Machine-learning estimates, not calculations

At the ML-predicted r2SCAN+rVV10 level, cubic ZnS(100) covered by SnSe(010) (Cmcm) shows a W_sep of 0.48 J/m2.
According to ML-predicted r2SCAN+rVV10, Pm-3n W(100) on R-3m Bi2Se3(0001) (remark: this method failed a lab check: work of separation) has a W_sep of 2.27 J/m2.
At the ML-predicted r2SCAN+rVV10 level, ZnTe(111)B covered by PdAs2(111) (remark: this method failed a lab check: work of separation) shows a W_sep of 1.19 J/m2.
At the ML-predicted r2SCAN+rVV10 level, Os(10-10) covered by Mo2N(100) shows a W_sep of 4.77 J/m2.
According to ML-predicted r2SCAN+rVV10, Bi2TeO6(010) covered by PrSF(001) has a W_sep of 1.18 J/m2.
According to ML-predicted r2SCAN+rVV10, Pt2Si(100) covered by Au(110) has a W_sep of 3.01 J/m2.
According to ML-predicted r2SCAN+rVV10, PbWO4(001) (scheelite structure) covered by Na(110) (remark: this method failed a lab check: a work of adhesion's change between two substrates) has a W_sep of 0.8 J/m2.
At the ML-predicted r2SCAN+rVV10 level, ScVO4(101) covered by TiSe(10-10) (remark: this method failed a lab check: work of separation) shows a W_sep of 0.63 J/m2.
At the ML-predicted r2SCAN+rVV10 level, SrRuO3(100) covered by Rh(110) shows a W_sep of 2.59 J/m2.
At the ML-predicted r2SCAN+rVV10 level, C2/m Al2O3(100) on Pnnm RuAs2(010) shows a W_sep of 0.5 J/m2.
At the ML-predicted r2SCAN+rVV10 level, Zr5Te4(100) covered by YSi(010) shows a W_sep of 0.83 J/m2.
According to ML-predicted r2SCAN+rVV10, AgAlO2(11-20) covered by YCu5(10-10) (remark: this method failed a lab check: work of separation) has a W_sep of 2.7 J/m2.